Please note that all values here are machine-learned estimates of the indicated method's results, not actual calculations or measurements. Some random noise has been added.

Within the surrogate DFT-r2SCAN approximation, the relaxed work of separation for TiN(001)/Ti-terminated Ti3SiC2(0001) with C at 0.09 monolayer coverage between film and substrate (remark: not checked against measurements) takes the value 2.10 J m⁻².
The surrogate DFT-r2SCAN number for the interfacial work of separation (both surfaces relaxed, impurity retained by the one that binds it more strongly) of a film of Rh(111) on CaCO3(10-14) with S at a dose of 1.4e15 cm^-2 at the interface (remark: not checked against measurements) is 0.19 J m⁻².
If you need the relaxed separation work (lower of the values for leaving the impurity on the film or on the substrate) for Cr(110) bonded to LaScO3(100) with 6.6 atoms of F per square nanometre in between (remark: not checked against measurements), surrogate DFT-r2SCAN gives 1.57 J m⁻².
What does surrogate DFT-r2SCAN give for the relaxed work of adhesion of Ti5Si3(10-10) coated with V(110), with 9.2e14 H atoms per square centimetre at the boundary (remark: not checked against measurements)? about 3.93 J m⁻².
For the relaxed work of separation (cost per unit area of detaching the film, with the impurity on the more favourable face) for the Ni(111)/baddeleyite-structured ZrO2(111) junction incorporating F at 5.1 atoms per nm² (remark: not checked against measurements), the surrogate DFT-r2SCAN value is 1.16 J m⁻².
At the surrogate r2SCAN+rVV10 level, the relaxed work of separation (impurity left on the energetically preferred surface) for Sc(0001) on W2C(111) with a sheet density of 1.2e15 Cr atoms per cm² between them (remark: this method has passed no lab check, and failed one on pairs that react) is 4.27 J m⁻².
For the work of adhesion (energy per area to part the interface into relaxed surfaces, leaving the impurity where the energy is lower) for the Nb(110)/SrO-terminated SrTiO3(001) interface with Mg at a dose of 1.1e15 cm^-2 (remark: this method failed a lab check: a work of adhesion's change between two substrates), the surrogate r2SCAN+rVV10 value is about 1.1 J m⁻².
For CuPd(110)/Mo2N(001) with Mg at an areal density of 8.3 nm^-2 between film and substrate (remark: this method has passed no lab check, and failed one on pairs that react), the surrogate r2SCAN+rVV10 relaxed adhesion energy (work per area to split the interface, minimized over which surface keeps the impurity) is 2.81 J m⁻².
Modelling Pt(001) deposited over O at a dose of 4.4e14 cm^-2 on PdCoO2(01-12) (remark: this method has passed no lab check, and failed one on pairs that react) with surrogate r2SCAN+rVV10, one finds that the work of separation (relaxed separated slabs minus the joined interface, per unit area, with the impurity on its preferred side) is 1.85 J m⁻².
Modelling AgMg(110) in contact with GaN(10-10) across an interface containing 5.1 C atoms per square nanometre (remark: this method failed its lab check) with surrogate r2SCAN+rVV10, one finds that the relaxed work of separation is 1.2 J m⁻².
For reference, the surrogate DFT-r2SCAN relaxed work of separation (impurity left on the energetically preferred surface) for the Al(111)/Nb-terminated NbB2(0001) boundary decorated with 5.2 atoms/nm² of Cr (remark: not checked against measurements) is about 3.7 J m⁻².
